However they are worded, all statements below give machine-learned estimates of the named method's results, not calculations or measurements. Some random noise has been added.

ML-estimated HSE06 puts the binding energy (cost of moving the two defects far apart, all species neutral) for one Zr atom in an interstitial position next to a substitutional Cl atom in Si at 2.51 eV.
This section concerns interstitial O paired with one Ag atom in an interstitial position at nearest-neighbour distance in SiGe, whose binding energy (separated minus paired, all defects neutral) in ML-estimated HSE06 is 0.9 eV.
[ML-estimated HSE06] The binding energy (separated minus paired, all defects neutral) for Sn at a site normally held by Ge adjacent to an extra O atom between lattice sites in rutile GeO2 is about -0.1 eV.
Turning to In2O3 (Ia-3) containing the Zr interstitial and the La-on-In substitution as nearest neighbours (remark: all defects neutral), the ML-estimated HSE06 pair binding energy amounts to about -0.1 eV.
